Please note that all values here are machine-learned estimates of the indicated method's results, not actual calculations or measurements. Some random noise has been added.

Note that the ML-predicted HSE06 pair binding energy (energy of the isolated neutral defects minus that of the neutral pair) for B occupying one Ge site next to the Ag interstitial in SiGe (F-43m) is about 0.62 eV.
According to ML-predicted r2SCAN, the work of separation for the CuAu(101)/ZrO2(001) (tetragonal zirconia structure) interface after the addition of 10.1 atoms/nm² of Si (remark: not checked against measurements) equals 0.67 J/m².
Entry for the nearest-neighbour configuration of the Cu adatom and vanadium substituting for W in monolayer WS2 (remark: all defects neutral): ML-predicted HSE06 defect-pair binding energy = 2.2 eV.
The interfacial work of separation for an interface holding 0.26 ML of S between Co(0001) and In2O3(01-12) (corundum structure) (remark: this method failed a lab check: a work of adhesion's change between two substrates), according to ML-predicted r2SCAN+rVV10, is 0.9 J/m2.
If you need the defect-pair binding energy (all species neutral, positive for attraction) for an interstitial Ni atom paired with Ru at an interstitial site at nearest-neighbour distance in silicon, ML-predicted HSE06 gives 1.1 eV.
ML-predicted HSE06 predicts the association energy (energy released on pairing, with all species neutral) for the first-neighbour pair formed by a single C atom replacing Si and one Ba atom in place of a host Si atom in silicon to be 1.75 eV.
Note on a defect pair in Si with one Ga atom in place of a host Si atom next to Mg at a site normally held by Si: binding energy (neutral pair relative to its separate neutral parts, positive if bound) with ML-predicted HSE06 is 0.72 eV.
System: the S interstitial adjacent to one vanadium atom in an interstitial position in Ge (Fd-3m) (remark: all defects neutral); functional: ML-predicted HSE06; defect-defect binding energy: 1.28 eV.
Entry for a film of Co(0001) on rock salt-type BaO(001) with Zr at an areal density of 3.9 nm^-2 at the interface (remark: this method failed a lab check: a work of adhesion's change between two substrates): ML-predicted r2SCAN+rVV10 relaxed separation work (lower of the values for leaving the impurity on the film or on the substrate) = 1.6 J/m2.
For the dopant segregation energy for the C_i defect at the plane of contact between NiAs and SiGe(001) (remark: an idealized interface), the ML-predicted r2SCAN value is about -1.6 eV.
